Output of a DFT surrogate for known or invented materials (not first-principles results):

In3GaAs4 in P-43m, (111) surface, from the bulk band edges by ML-r2SCAN+rVV10 → ionization energy 4.87 eV
orthorhombic tin selenide (SnSe) in Cmc2₁, #36, (130)-oriented surface, from the bulk band edges by ML-DFT-HSE06 → ionization energy 4.89 eV
rhombohedral lead zinc fluoride (PbZnF₆) in R-3, #148, (10-11)-oriented surface, from the bulk band edges by ML-DFT-HSE06 → ionization energy 11.47 eV
monoclinic PoSe₂ in C2/m, #12, (10-2)-oriented surface, from the bulk band edges by ML-DFT-HSE06 → ionization energy 5.39 eV
monoclinic cesium rubidium thallium bromide (Cs₂Rb₃TlBr₆) in C2/m, #12, (111)-oriented surface, from the bulk band edges by ML-r2SCAN+rVV10 → ionization energy 5.39 eV
monoclinic NaFe(SeO₄)₂ in C2/m, #12, (31-3)-oriented surface, from the bulk band edges by ML-r2SCAN+U → ionization energy 8.57 eV
fluorite-type HgF₂, (110)-oriented surface, from the bulk band edges by ML-DFT-HSE06 → ionization energy 8.78 eV
orthorhombic RaCO₃ in Pbcm, #57, (010)-oriented surface, from the bulk band edges by ML-DFT-r2SCAN → ionization energy 5.60 eV
triclinic FeC₆H₂O₄Br₂·2H₂O in P-1, #2, (120)-oriented surface, from the bulk band edges by ML-r2SCAN+rVV10 → ionization energy 5.05 eV
orthorhombic MgSeO₄ in Cmcm, #63, (111)-oriented surface, from the bulk band edges by ML-DFT-r2SCAN → ionization energy 8.77 eV
Sr5Ti2N6 in P-1, (100) surface, from the bulk band edges by ML-DFT-HSE06 → ionization energy 2.46 eV
SbF3 in Ama2, (140) surface, from the bulk band edges by ML-DFT-r2SCAN → ionization energy 7.95 eV
rhombohedral nickel scandium oxide (NiSc₃O₆) in R-3, #148, (11-20)-oriented surface, from the bulk band edges by ML-DFT-HSE06 → ionization energy 5.69 eV
K2ThSeS2 in C2/m, (401) surface, from the bulk band edges by ML-DFT-r2SCAN → ionization energy 5.03 eV
triclinic silver zirconium oxide (AgZr₁₅O₃₂) in P1, #1, (010)-oriented surface, from the bulk band edges by ML-DFT-r2SCAN → ionization energy 6.08 eV
triclinic La₂Si₂O₇ in P-1, #2, (001)-oriented surface, from the bulk band edges by ML-DFT-r2SCAN → ionization energy 6.86 eV
cubic zinc beryllium selenide (Zn₃BeSe₄) in P-43m, #215, (331)-oriented surface, from the bulk band edges by ML-DFT-HSE06 → ionization energy 6.30 eV
hexagonal barium lithium antimonide (BaLiSb) in P6₃/mmc, #194, (10-10)-oriented surface, from the bulk band edges by ML-r2SCAN+rVV10 → ionization energy 3.08 eV
orthorhombic sodium strontium fluoride (Na₂SrF₄) in Pnma, #62, (010)-oriented surface, from the bulk band edges by ML-DFT-r2SCAN → ionization energy 7.75 eV
monoclinic copper hafnium oxide (CuHf₂O₅) in P2₁, #4, (110)-oriented surface, from the bulk band edges by ML-r2SCAN+U → ionization energy 6.16 eV
In2S3 in R-3c, (10-11) surface, from the bulk band edges by ML-DFT-r2SCAN → ionization energy 6.97 eV
triclinic MoAs₂O₆ in P-1, #2, (100)-oriented surface, from the bulk band edges by ML-DFT-r2SCAN → ionization energy 7.05 eV
rhombohedral barium gadolinium indium sulfide (Ba₃GdInS₆) in R-3c, #167, (01-11)-oriented surface, from the bulk band edges by ML-r2SCAN+rVV10 → ionization energy 5.30 eV
monoclinic BaCaGeSe₄ in P2₁/m, #11, (001)-oriented surface, from the bulk band edges by ML-DFT-HSE06 → ionization energy 3.97 eV